Surrogate-model predictions

When W substituting for Zr with substitutional Li on the Zr site as its nearest neighbour in HfZrO4 (Pc) (an ordered alloy) is calculated with estimated HSE06, the energy gain upon Li_Zr(-3) + W_Zr(-1) → Li_Zr–W_Zr(-4) is -0.28 eV.
When Sb migration by the interstitial mechanism in ZnTe (F-43m) (zinc-blende, charge 0) is calculated with ML-r2SCAN, the diffusion barrier is 0.48 eV.
When a single N atom replacing O next to substitutional Se on the O site in bixbyite In2O3 is calculated with ML-estimated HSE06, the energy gain upon N_O(+3) + Se_O(+2) → N_O–Se_O(+5) is -0.5 eV.
When the O-on-Ga substitution in the first coordination shell of Li substituting for Ga in β-Ga2O3 is calculated with ML-HSE06, the binding energy with pair and constituents neutral is 3.01 eV.
When Mg on Ge's site next to N on O's site in hexagonal GeO2 is calculated with ML-estimated HSE06, the binding energy (positive if they attract) (Mg_Ge(-2) + N_O(0) → Mg_Ge–N_O(-2)) is -0.08 eV.
We ran surrogate HSE06 on the Si_N-Te_N pair in wurtzite AlN and found that its complex binding energy for total charge +2 is 0.48 eV.
We ran estimated HSE06 on the 1NN complex of N on the B sublattice with Ge at a site normally held by B in h-BN (P63/mmc) and found that its binding energy (Fermi level at the conduction band's bottom) is 0.8 eV.
When an extra, interstitial O atom beside a K atom occupying a Si site in 4H-SiC is calculated with surrogate HSE06, the complex binding energy for total charge -3 is 0.94 eV.
When the As_Si-B_Hf complex in hafnon, HfSiO4 is calculated with ML-HSE06, the binding energy (positive if they attract) (As_Si(-1) + B_Hf(-1) → As_Si–B_Hf(-2)) is 0.73 eV.
We ran ML-r2SCAN meta-GGA on vanadium migration by the interstitial mechanism in LiTaO3 (R3c) (rhombohedral, charge +2) and found that its migration barrier is 2.2 eV.
When the nearest-neighbour configuration of substitutional Al on the Ga site and a single Sn atom replacing In in CuAu-I ordered InGaAs2 (an ordered alloy) is calculated with ML-HSE06, the binding energy evaluated at the valence band's top is -0.02 eV.
When a complex of substitutional B on the Y site and one Ge atom in place of a host Y atom at nearest-neighbour separation in cubic Y2O3 (Ia-3) is calculated with ML-predicted HSE06, the pair binding energy at total charge +2 is 0.74 eV.
We ran ML-estimated HSE06 on a nearest-neighbor pair of N on the O site and Ga replacing a Ti atom in rutile (TiO2) (remark: shallow levels aren't counted) and found that its ε(+4/+3) − E_V is 1.59 eV.
We ran ML-predicted HSE06 on Al on the In sublattice next to Fe at a site normally held by In in zinc-blende InP (F-43m) and found that its neutral complex dissociation energy is -0.01 eV.
When Cu on the La site next to a Li_i interstitial in rhombohedral LaAlO3 is calculated with estimated HSE06 (remark: shallow levels aren't counted), the transition level above valence band (+1/0) is 0.79 eV.
When zirconium at a gallium site next to a vacancy on the gallium site in zinc-blende GaAs is calculated with ML-HSE06, the pair binding energy for a Fermi level at the valence band's top is 0.27 eV.